Values estimated by a neural network for possibly hypothetical materials

Calculations on Al0.5Ga0.5As0.6875Sb0.3125/GaP0.9375Sb0.0625 on InP(110) with ML-HSE06 + SOC (remark: this method failed a lab check) yield an electron barrier from the first layer into the second of -0.54 eV. With ML-r2SCAN, we obtain for the (001) surface of Y6AlS5 (space group C2/m) a work function of 3.07 eV.